Surrogate-model predictions

ML-estimated HSE06 hybrid DFT predicts that substitutional Nb on the Mg site paired with substitutional Mn on the Mg site (Nb$_{Mg}$–Mn$_{Mg}$) in rock-salt MgO has a binding energy (positive if they attract) (Mn_Mg(0) + Nb_Mg(+2) → Mn_Mg–Nb_Mg(+2)) of 0.35 eV.